Estimated by a model fitted to DFT

- quartz-type GeO2, Be_Ge-H_i pair: estimated HSE06 (remark: shallow levels aren't counted) E(+1/0) − E_VBM 1.48 eV
- h-BN (P63/mmc), interstitial F next to a H_i interstitial: ML-predicted HSE06 defect-pair binding energy for F_i(-1) + H_i(-1) → F_i–H_i(-2) -0.57 eV
- β-Ga2O3, mobile interstitial Co with charge +2: estimated r2SCAN migration energy 0.28 eV
- silicon, Fe_i-O_i pair: ML-estimated HSE06 pair binding energy at total charge +1 0.44 eV
- hafnon, HfSiO4, interstitial Be next to interstitial H: ML-estimated HSE06 (remark: shallow levels aren't counted) transition level below conduction band (-1/-3) 0.2 eV
- wurtzite AlN (P63mc), one N atom in an interstitial position and Ag on the Al sublattice on neighbouring sites: ML-predicted HSE06 (remark: shallow levels aren't counted) (-2/-3) level measured from the valence band maximum 4.14 eV
- zinc-blende GaAs, Si on the Ga sublattice with interstitial Cl as its nearest neighbour: ML-estimated HSE06 binding energy (positive if they attract) (between neutral defects) 1.26 eV
- zinc-blende GaSb (F-43m), C on Sb's site next to a vacancy of Ga: estimated HSE06 complex binding energy, C_Sb(-1) + v_Ga(-1) → C_Sb–v_Ga(-2) -0.24 eV